Compound & Symmetry & Functional & Energy separation of the spin-split conduction bands [meV] \\
\hline
H2Cr4O13 & P21/c & ML-r2SCAN+SOC & 0 \\
C$_8$H$_4$Al$_2$S$_6$ & P2$_1$/c & ML-r2SCAN+SOC & 0 \\